Estimates, from a fitted model

Columns: ML-estimated volume per atom [Å³/atom]; ML-estimated formation energy [eV/atom]; ML-estimated Hill shear modulus [GPa]
MnH8C5NS3O: 12.50 -0.26 7.7
Ho2InSi2: 21.1 -0.74 45
BaMg2Al2N4: 12.94 -1.2 78
OsKOF₃: 15.27 -2.0 20
Nb₂LiRbH₄S₂O₆ (P1̄): 14.56 -1.8 15
Sb7Te8F35: 18.28 -2.0 11
Sb₄Cd₂GeSn: 32.0 -0.03 20
Mn2W: 12.79 0.00 120
Sc₂SrGe₂O₈: 13.34 -3.0 44
Mg₃K₂P₄H₄O₁₂: 12.38 -2.3 27
PdK₂C₄O₄N₄: 15.72 -0.76 10
RuLa₃Cl₃: 28.7 -1.8 18
SnNi₂Sc₆: 20.4 -0.54 31
Tb4NbClO8: 14.21 -3.6 63
V₂Al₄Mn: 14.27 -0.28 80
Zr₁.₈₄AlSi₀.₁₆N: 15.75 -1.2 100
Sb2H4RhF16: 12.55 -2.0 10
Er4InO2Ge4: 19.22 -1.5 46
Al₂SrGeN₂O₃: 13.03 -2.3 64
Te17H10: 24.0 0.06 9
MoCrK₂H₆O₁₀: 12.69 -1.5 11
ZrGe₈Cl₄O₂: 23.8 -1.0 16
TaGdO₃: 12.73 -3.3 90
KAlMgCl6 (Pnma): 25.9 -2.1 9